Estimated by a model fitted to DFT

surrogate HSE06 predicts that Li on Al's site next to interstitial Li in α-Al2O3 (space group R-3c) (remark: shallow levels aren't counted) has a transition level above valence band (+1/0) of 0.86 eV.
surrogate r2SCAN predicts that Re on N moving with a neighbouring V_N in TiN (space group Fm-3m) (rock-salt) has a migration barrier of 3.93 eV.
surrogate r2SCAN predicts that Ga migration by the interstitial mechanism in ZnSe (space group F-43m) (zinc-blende, charge +1) has a migration barrier of 0.97 eV.
ML-HSE06 gives Mg at a site normally held by Zr next to the N-on-O substitution in Hf0.5Zr0.5O2 in hafnia's polar orthorhombic form, with Hf and Zr in alternate (001) planes a pair binding energy for a Fermi level at mid-gap of -0.61 eV.
ML-estimated HSE06 predicts that an interstitial F atom paired with a single Si atom replacing Ca at nearest-neighbour distance in fluorite CaF2 has a binding energy for Si_Ca(0) + F_i(-1) → Si_Ca–F_i(-1) of 0.67 eV.
surrogate HSE06 gives interstitial F diffusion in WS2 (space group P63/mmc) (bulk 2H, charge +1) a hopping barrier for long-range diffusion of 1.76 eV.
ML-HSE06 predicts that one Si atom in place of a host Al atom directly beside Ag at a site normally held by Al in wurtzite AlN (remark: shallow levels aren't counted) has a charge transition level (+1/0) below the conduction band minimum of 4.88 eV.
estimated HSE06 gives the Sc_Ga-O_i complex in wurtzite GaN (space group P63mc) (remark: shallow levels aren't counted) a transition level below conduction band (0/-2) of 0.71 eV.
estimated HSE06 gives a single Be atom replacing Zr as a nearest neighbour of the Na_i defect in monoclinic ZrO2 (remark: shallow levels aren't counted) a ε(+2/+1) measured down from the conduction band edge of 4.67 eV.
ML-predicted HSE06 gives N_Si bound to a nearest-neighbour Si vacancy [-1] in 4H-SiC a migration barrier of 6.36 eV.
estimated HSE06 predicts that substitutional Cd on the Hf sublattice paired with interstitial Hf in monoclinic HfO2 (space group P21/c) (remark: shallow levels aren't counted) has a thermodynamic charge transition level (-1/-2) from the valence band of 5.24 eV.
ML-estimated HSE06 gives Na on Si's site next to Re on Si's site in hafnon, HfSiO4 (remark: shallow levels aren't counted) a CBM-referenced depth of ε(-1/-2) of 3.46 eV.
surrogate HSE06 gives the 1NN complex of Fe on the Ti sublattice with K on the Ti sublattice in tetragonal SrTiO3 (space group I4/mcm) a binding energy at E_F = the host's own trapped hole's level of 0.25 eV.
surrogate HSE06 gives C on the As site paired with a N interstitial in zinc-blende GaAs a binding energy (positive if they attract) (C_As(-1) + N_i(-1) → C_As–N_i(-2)) of 0.17 eV.
ML-estimated r2SCAN predicts that the +1 state of N(i) in Y3Al5O12 (space group Ia-3d) (garnet) has a migration energy of 1.09 eV.
ML-estimated HSE06 gives a complex of an Ag_Ga substitution and a Si atom occupying an In site in CuAu-I ordered InGaAs2 (space group P-4m2) (an ordered alloy) (remark: shallow levels aren't counted) a E(0/-1) − E_VBM of 0.22 eV.